Estimates for ideal, clean interfaces

Hf2Te(001) with a Ta3B2(110) overlayer was studied in surrogate r2SCAN+rVV10, where its ideal work of separation equals 2.57 J m⁻². P21/c MoO2(10-1) on P-421m AgYTe2(100) was studied in surrogate r2SCAN+rVV10 (remark: this method failed a lab check: work of separation), where its ideal work of separation equals 1.04 J m⁻².